These calculated values have been blurred a little, so none is exact

* monoclinic HfO2 (P21/c), complex of a S_O substitution and a N_i interstitial: approximate HSE06 (remark: S_O–N_i(+5) can rearrange into a lower defect; S_O–N_i(+5) may not be converged; S_O–N_i(+3) can rearrange into a lower defect; S_O–N_i can rearrange into a lower defect; a level of S_O–N_i may be missing) +5/+3 thermodynamic level (from VBM) 1.18 eV